# Neural-network predictions for real and hypothetical materials

ML-r2SCAN run on amorphous tantalum aluminum lanthanum oxynitride (Ta0.57Al0.22La0.21O1.831N0.159) (remark: a learned potential made the glass) finished: static k value = 18.5
ML-r2SCAN run on amorphous barium silicon hafnium oxynitride (Ba0.41Si0.38Hf0.21O1.341N0.166) (remark: a learned potential made the glass) finished: static k value = 12.0